Within ML-HSE06 hybrid DFT, LiNiSbO4 in P4122 is found to have a predicted E_g of 3.79 eV.
Within ML-HSE06 hybrid DFT, Ba2Hg(BO3)2 in Pbca, orthorhombic is found to have a predicted E_g of 4.06 eV.
Within ML-HSE06 hybrid DFT, C9H11Cd2ClO13 in P-1, triclinic is found to have a predicted E_g of 4.76 eV.
Within ML-HSE06 hybrid DFT, RaMgCr2O8 in P-3m1, trigonal is found to have a predicted E_g of 4.12 eV.
Within ML-HSE06 hybrid DFT, La3Zr2SiN6 in C2/m is found to have a predicted E_g of 0.00 eV.
Within ML-HSE06 hybrid DFT, SrEu2O4 in Imma, orthorhombic is found to have a predicted E_g of 3.10 eV.
Mn3Ca(PO4)6 in P1 was studied in ML-HSE06 hybrid DFT, where its predicted E_g equals 0.13 eV.
Within ML-HSE06 hybrid DFT, MnBrCl2 in C2/m, monoclinic is found to have a predicted E_g of 1.50 eV.
Within ML-HSE06 hybrid DFT, ZrS2I2 in P-1 is found to have a predicted E_g of 2.20 eV.
Within ML-HSE06 hybrid DFT, BeCdV2O7 in Pnma, orthorhombic is found to have a predicted E_g of 4.35 eV.
Ba2ScZrO5Br in P4mm was studied in ML-HSE06 hybrid DFT, where its predicted E_g equals 4.85 eV.
Within ML-HSE06 hybrid DFT, Sr11W10O33 in P-1, triclinic is found to have a predicted E_g of 0.61 eV.
MgZn4O5 in Cmme was studied in ML-HSE06 hybrid DFT, where its predicted E_g equals 2.82 eV.
CuSn18Fe9 in P2/m, monoclinic was studied in ML-HSE06 hybrid DFT, where its predicted E_g equals 0.00 eV.
Within ML-HSE06 hybrid DFT, Sr2CaF7 in C2/m is found to have a predicted E_g of 2.21 eV.
Within ML-HSE06 hybrid DFT, BaCu3Se3 in C2/m, monoclinic is found to have a predicted E_g of 0.00 eV.
Within ML-HSE06 hybrid DFT, BiMo2AsPd14Rh in R-3, rhombohedral is found to have a predicted E_g of 0.00 eV.
C9H4SF4 in P1, triclinic was studied in ML-HSE06 hybrid DFT, where its predicted E_g equals 3.83 eV.
Within ML-HSE06 hybrid DFT, LiYCoSb3O11 in R3 is found to have a predicted E_g of 3.80 eV.
Within ML-HSE06 hybrid DFT, Cd2Rh3O8 in P43212, tetragonal is found to have a predicted E_g of 0.96 eV.
Within ML-HSE06 hybrid DFT, HgPa2F9 in P6/mmm, hexagonal is found to have a predicted E_g of 0.00 eV.
GdB3O6 in C2/m was studied in ML-HSE06 hybrid DFT, where its predicted E_g equals 6.98 eV.
NaTlGa4F14 in P1 was studied in ML-HSE06 hybrid DFT, where its predicted E_g equals 6.37 eV.
Within ML-HSE06 hybrid DFT, KBaCrS4 in P21/m, monoclinic is found to have a predicted E_g of 0.80 eV.